{"compound": "amorphous P0.81Si0.19Ox", "method": "ML-r²SCAN with HSE06's shift", "remark": "a learned potential made the glass; this method failed a lab check", "predicted Tauc gap [eV]": 7.39}
{"compound": "Tl4As3RuSe8", "space_group": "P1", "method": "ML-r²SCAN+rVV10", "hole mass [m_e]": 2.39}
{"compound": "tetragonal IrO2 (110) contact on cubic NdPdBi (100)", "method": "ML-r²SCAN+rVV10 with HSE06 band edges", "remark": "this method failed a lab check; 4f levels left out", "electron barrier [eV]": 0.41}
{"compound": "amorphous Al39Ta29Zr19Si13 oxide", "method": "ML-r²SCAN with HSE06's shift", "remark": "a learned potential made the glass; this method failed a lab check", "predicted Tauc gap [eV]": 5.04}